Output of a DFT surrogate (not calculations):

BaInAuS3 [Cmcm] | ML-r²SCAN | predicted volume deformation potential of the minimum direct band gap -2.64 eV